These notes report only estimates from a machine-learned model of what the named methods would give, not calculations or measurements. Some random noise has been added.

Within the ML-estimated HSE06 approximation, the total binding energy (energy released on assembling the neutral cluster from isolated neutral defects) for a dopant-vacancy complex of composition AlIn2V in Ge takes the value 2.84 eV.
[ML-estimated r2SCAN] The bulk-to-interface transfer energy (dopant energy at the best interface site minus that in the semiconductor) for a substitutional Te atom at the interface of Si(001) with an overlayer of Sc5Sn3 (remark: an idealized interface) is -2.6 eV.
In this work, the neutral-pair binding energy (positive when the pair is more stable than its separate neutral parts) for Ti at an interstitial site paired with an interstitial C atom at nearest-neighbour distance in zinc-blende ZnTe at the ML-estimated HSE06 level is about 3.8 eV.
Entry for substitutional Be at the Ge(001) face beneath a layer of Pd (remark: an idealized interface): ML-estimated r2SCAN segregation energy per dopant atom = -1.10 eV.
In the ML-estimated r2SCAN description of an overlayer of Pt(001) on Li2O(110) (antifluorite structure) with N impurities at 4.5e14 cm⁻² at the buried interface (remark: not checked against measurements), the work of adhesion (energy per area to part the interface into relaxed surfaces, leaving the impurity where the energy is lower) is about 0.91 J/m².
Q: What is the ML-estimated HSE06 binding energy (cost of moving the two defects far apart, all species neutral) for SiGe with substitutional S on the Ge site sitting right next to a single Re atom replacing Si? A: 2.3 eV.
ML-estimated HSE06 puts the cumulative binding energy for a vacancy with one N and two As on neighbouring lattice sites in germanium (remark: all defects neutral) at 4.86 eV.
Based on ML-estimated r2SCAN, the interface segregation energy (referenced to the dopant inside the semiconductor, negative if the best interface site attracts it) for the Mo interstitial at the Ti/Si(110) interface (remark: an idealized interface) is estimated at -3.9 eV.
The predicted relaxed work of separation (cost per unit area of detaching the film, with the impurity on the more favourable face) for Ir(001) in contact with pseudobrookite-type Ta3N5(011) across an interface containing C at a coverage of 0.58 ML (remark: not checked against measurements), using ML-estimated r2SCAN, is 1.3 J/m².
[ML-estimated r2SCAN+rVV10] The work of separation after relaxation for TiN(001) on WSi2(001) (molybdenum disilicide structure) with 2.4e14 Cl atoms per square centimetre trapped beneath the film (remark: this method has passed no lab check, and failed one on pairs that react) is 0.6 J/m2.
Applied to a complex of a single P atom replacing O and a single P atom replacing O at nearest-neighbour separation in polar orthorhombic HfO2 (remark: all defects neutral), ML-estimated HSE06 gives the pair binding energy as about 1.4 eV.
System: the first-neighbour pair formed by Li at a site normally held by Si and an extra Fe atom between lattice sites in Si2N2O; functional: ML-estimated HSE06; complex binding energy (sum of the two neutral formation energies minus that of the neutral pair): 7.0 eV.
ML-estimated r2SCAN puts the segregation energy per dopant atom for the S interstitial at the Si(001) face beneath a layer of Cr3Ga (relaxed from COD 1524415) (remark: an idealized interface) at about -3.0 eV.
